Estimated by a model fitted to DFT

compound & method & remark & work of separation [J/m²] \\
\hline
AuSn(0001) [P6$_{3}$/mmc]/Si(100) [Fd$\bar{3}$m] & ML-r2SCAN+rVV10 & this method failed a lab check: work of separation & 2.31 \\
Ta(110)/YSi(010) (CrB structure) interface & ML-r2SCAN+rVV10 & this method has passed no lab check, and failed one on pairs that react & 2.45 \\
CuAlS$_{2}$(110) [I$\bar{4}$2d]/ErAuSn(110) [F$\bar{4}$3m] & ML-r2SCAN+rVV10 & - & 1.32 \\
Ge$_{4}$As$_{2}$Te$_{7}$(0001) [R$\bar{3}$m]/SrCu$_{2}$O$_{2}$(100) [I4$_{1}$/amd] & ML-r2SCAN+rVV10 & - & 0.68 \\